formula & symmetry & functional & plasma energy ħω_p [eV] \\
\hline
H3Rh5B2 & P4/mbm & ML-r2SCAN & 5.2 \\
Be$_8$Ag$_3$Te$_{16}$Pd & Fd$\bar{3}$m & ML-r2SCAN & 2.0 \\
YAl$_{14}$ZnAg$_3$Sn$_2$ & Cmce & ML-r2SCAN & 4.5 \\
Sr$_6$Zn$_5$Se & Cmmm & ML-r2SCAN & 3.5 \\